About these data: all values are estimated by a machine-learned model of the named method and are neither calculated nor measured. Some random noise has been added.

Method: ML-r²SCAN; property: energy of segregation (dopant at the optimal interface site minus dopant in the semiconductor); structure: interstitial Al at the interface that Si(001) forms with TaAl3 (remark: an idealized interface); value: -0.99 eV.
The ML-HSE06 result for the binding energy E$_{b}$ (positive if bound) for neutral defects of a defect pair of Au on the In site and a Zr interstitial in bixbyite indium sesquioxide (Ia$\bar{3}$) is 4.7 eV.
If ML-HSE06 is used for an antimony–molybdenum defect pair (Sb(S)–Mo(i)) in 2H-moly disulfide, the resulting binding energy of the complex (neutral pair from neutral constituents, isolated defects minus complex) is 1.42 eV.
ML-r²SCAN puts the work of separation for Ag(111)/tetragonal zirconia-type HfO2(101) with 2.2 atoms of B per square nanometre between film and substrate (remark: not checked against measurements) at 0.5 J/m^2.
Note on a defect pair of a vanadium-on-Zn substitution and a C-on-S substitution in cubic ZnS: binding energy for neutral pair from neutral constituents (isolated defects minus complex) with ML-HSE06 is 5.4 eV.
Note on a single Fe interstitial where Ca (fcc) meets SiGe(110) (remark: an idealized interface): bulk-to-interface transfer energy (dopant energy at the best interface site minus that in the semiconductor) with ML-r²SCAN is -1.2 eV.
[ML-r²SCAN] The segregation energy for Zn occupying one Ge site located at the Ge(111)/Yb3Ge5 boundary (remark: an idealized interface) is about -0.5 eV.
If you need the dopant segregation energy for the Au interstitial located at the Ge(111)/TiGe2 (C54) boundary (remark: an idealized interface), ML-r²SCAN gives -2.0 eV.
The table lists the ML-HSE06 E_bind (neutral pair from neutral constituents, energy released on pairing) for interstitial Ag next to interstitial Ta in zinc-blende SiGe (F-43m, an ordered alloy) as 0.7 eV.
The ML-r²SCAN data give the interfacial dopant segregation energy for Ru at an interstitial site at the interface that Ge(111) forms with Gd5Si3 (remark: an idealized interface) as -4.11 eV.
